Estimates from a network trained on simulations for known or invented materials (not calculations)

Task: estimate the ML-r2SCAN and r2SCAN+rVV10 result for LiUO2(TeO4)·4H2O [P4/n].
Answer: ε_inf 2.84

Q: What does ML-r2SCAN give for C16H19BrO3 [P-1]?
A: The electronic contribution to the dielectric constant from r2SCAN is 2.76.

Task: estimate the ML-r2SCAN result for Zn5O4I2 [Cm].
Answer: electronic contribution to the dielectric constant from r2SCAN 4.69

Task: estimate the ML-HSE06 result for C9H13NO4 [Cc].
Answer: ε_inf 2.53

Task: estimate the ML-r2SCAN result for GaTa3O9 [C2/c].
Answer: ε_inf 3.31

Task: estimate the ML-r2SCAN result for HgZnTe2 [I-42d].
Answer: electronic contribution to the dielectric constant from r2SCAN 10.4

Task: estimate the ML-HSE06 result for Ba4MgZnMo2O12 [Fm-3m].
Answer: ε_inf 4.49

Task: estimate the ML-r2SCAN and HSE06 result for SrInCl3 [Cmcm].
Answer: ε_inf 3.45

Q: What does ML-HSE06, on the structure from r2SCAN+U give for CrAsO4 [P2/c]?
A: The ε_inf is 4.53.

Q: What does ML-HSE06, on the structure from r2SCAN+rVV10 give for K4SnGeSe6 [P1]?
A: The ion-clamped dielectric constant from the HSE06 hybrid functional is 4.17.

Q: What does ML-r2SCAN give for YCuO2 [Pnnm]?
A: The electronic contribution to the dielectric constant from r2SCAN is 4.85.

Q: What does ML-r2SCAN give for LuSb3S6(PS4)2 [P1]?
A: The electronic contribution to the dielectric constant from r2SCAN is 6.36.

Q: What does ML-r2SCAN give for BaZn2O3 [Pmn21]?
A: The ε_inf is 4.10.

Q: What does ML-r2SCAN give for Th4O4S3 [Cm]?
A: The electronic contribution to the dielectric constant from r2SCAN is 7.80.

Q: What does ML-HSE06 give for MoO2(SeO3) [P-1]?
A: The ε_inf is 4.56.

Q: What does ML-HSE06 give for AgMgF6 [P-1]?
A: The ε_inf is 3.24.

Q: What does ML-HSE06 give for Ag2AlBO4 [P42/nnm]?
A: The ε_inf is 4.07.

Q: What does ML-r2SCAN give for Cd4In4As4SeS3 [R32]?
A: The electronic contribution to the dielectric constant from r2SCAN is 8.6.

Q: What does ML-HSE06 give for Bi2MnInO6 [P1]?
A: The ε_inf is 5.51.

Q: What does ML-PBEsol+U give for YSi3Se2Br9 [C2/m]?
A: The ε_inf is 3.39.

Task: estimate the ML-HSE06 result for BaBiO3 [P-1].
Answer: ε_inf 5.45

Task: estimate the ML-r2SCAN and r2SCAN+rVV10 result for K8Tl7Zn4GaS16 [P-1].
Answer: ε_inf 5.28

Task: estimate the ML-r2SCAN result for Ga4Si2GeO12 [Amm2].
Answer: electronic contribution to the dielectric constant from r2SCAN 3.19

Task: estimate the ML-r2SCAN result for Cs2C2O4 [P21/c].
Answer: ε_inf 2.47